Learned estimates of DFT results for materials that may not exist (not calculations).

formula  symmetry  system  theory  remark  result
R$\bar{3}$m NaInS$_2$(10$\bar{1}$4) with a Fm$\bar{3}$m Ag(110) overlayer  -  -  ML-r2SCAN+rVV10 with HSE06 band edges  this method failed a lab check  Φ$_{Bn}$ 0.45 eV
Cs$_2$LaBiS$_4$  P2/m  -  ML-r2SCAN+rVV10  -  effective hole mass 1.07 m_e
amorphous Al$_{0.6}$Zr$_{0.4}$O$_{1.7}$ in contact with Si  -  -  ML-r2SCAN with hybrid band edges  a learned potential made the glass; this method failed a lab check  electron injection barrier 1.43 eV
Sr2ZnO3  Pnma  interstitial O, in the growth that favours it most  ML-r2SCAN with HSE06 band edges  further charges may be stable  formation energy with the Fermi level at midgap 1.82 eV
Au(111)/Li$_2$SiO$_3$(100) interface  -  -  ML-r2SCAN+rVV10  this method failed a lab check  interfacial work of separation 0.47 J/m2
MgHf4C3N2  R-3m  -  ML-r2SCAN  -  estimated band gap 0.00 eV
ZrCoGe  Pnma  -  ML-r2SCAN  -  intrinsic resistivity at 300 K 78 micro-ohm cm
Ta2Co on 3C-SiC(001)  -  -  ML-r2SCAN  -  interfacial energy σ 1.79 J/m2